Estimated by a model fitted to DFT

Ge (germanium), Ge-vacancy-assisted migration of Ge-site Ta, 1+ charge state; ML-HSE06; migration barrier: 1.52 eV
β-silicon nitride, complex formed by Si-site Ta and Si-site Sn; estimated HSE06; pair binding energy (energy cost of separating the pair) for Sn_Si[0] + Ta_Si[+1] ⇌ (Sn_Si-Ta_Si)[+1]: 0.02 eV